Estimated by a model fitted to DFT

| compound | functional | remark | ideal work of separation [J/m2] |
|---|---|---|---|
| P6/mmm NbAu2(10-10) on P63/m Ca5P3O12F(0001) | estimated r²SCAN+rVV10 | this method failed a lab check: work of separation | 1.23 |
| MgCu2-type YPt₂(110) on cubic CoGa(110) | estimated r²SCAN+rVV10 | - | 3.1 |
| cubic Si(100) on hexagonal SrCuAs(101̄0) | estimated r²SCAN+rVV10 | - | 1.46 |
| rhombohedral ZnSnF₆(011̄2) on cubic ZrO₂(110) | estimated r²SCAN+rVV10 | - | 0.87 |
| hexagonal Co(101̄0) on tetragonal AgYTe₂(100) | estimated r²SCAN+rVV10 | this method failed a lab check: work of separation | 1.67 |
| B1 HoS(100) on cubic Ir₃Ge₇(100) | estimated r²SCAN+rVV10 | - | 1.71 |
| t-ZrO₂(100) on bixbyite Tm₂O₃(110) | estimated r²SCAN+rVV10 | - | 2.97 |
| body-centered cubic W(100) on rhombohedral Ti₅Al₂C₃(0001) | estimated r²SCAN+rVV10 | - | 4.65 |